{"formula": "Na2Cd(CN2)2", "sg": "P-3m1", "xc": "ML-DFT-HSE06", "predicted band gap [eV]": 3.69}
{"formula": "PdPtSb2", "sg": "P-3m1", "xc": "ML-DFT-HSE06", "predicted band gap [eV]": 0.00}
{"formula": "NaHPo", "sg": "Pbca", "xc": "ML-HSE06+D3", "predicted band gap [eV]": 1.77}
{"formula": "K2CeBr2Cl4", "sg": "I4/mmm", "xc": "ML-DFT-HSE06", "predicted band gap [eV]": 2.88}
{"formula": "CdZnB2As4", "sg": "I-42m", "xc": "ML-DFT-HSE06", "predicted band gap [eV]": 0.00}
{"formula": "NaSnInF4", "sg": "P21/m", "xc": "ML-DFT-HSE06", "predicted band gap [eV]": 2.63}
{"formula": "C9H11AlN2", "sg": "C2/m", "xc": "ML-DFT-HSE06", "predicted band gap [eV]": 3.67}
{"formula": "HgCdPCl", "sg": "Pmma", "xc": "ML-DFT-HSE06", "predicted band gap [eV]": 2.52}